Predictions of a model fitted to DFT for known or invented materials.

[ML-DFT-r2SCAN] Ba2(NO3)(OH)3 (P-62m), (20-21) surface, from the bulk band edges: ionization potential (IP) = 5.59 eV
[ML-DFT-r2SCAN] YZrIn4BiRu (Amm2), neutral Zr vacancy, Zr-rich: defect formation enthalpy ΔH_f = 1.93 eV
[ML-r²SCAN+rVV10 with HSE06 band edges] Fd-3m Gd2Sn2O7(110) on P41212 TeO2(101) (remark: 4f levels left out): VBO (Gd₂Sn₂O₇ − TeO₂) = -0.50 eV
[ML-r²SCAN and HSE06] GeTa₂O₆ (P1, triclinic): static ε_r = 33.2
[ML-DFT-r2SCAN] Rh (Fm-3m), dilute Ag solute: enthalpy of solution from the pure element = 1.13 eV
[ML-DFT-r2SCAN] a-AlSiSbS (atomic ratio Al:Si:Sb:S = 20:37:6:37) (remark: a learned potential made the glass): ε_s = 10.5
[ML-r²SCAN+rVV10] TiC (110) (rock salt type)/Au (001) interface (remark: this method failed a lab check): ideal work of separation = 2.89 J m⁻²
[ML-DFT-r2SCAN] YHfFe3Ir (R3m): shear modulus = 72 GPa